Values estimated by a neural network for possibly hypothetical materials:

compound, space group, theory, net moment [μB per atom]
Pd3NiMn8, "Fd-3m, cubic", ML-r²SCAN, 0.00